amorphous Mg0.6Ta0.4O1.16P0.29 on GaN; ML-r²SCAN with hybrid band edges (remark: a learned potential made the glass; this method failed a lab check); ΔE_c (Mg0.6Ta0.4O1.16P0.29 relative to GaN): 1.52 eV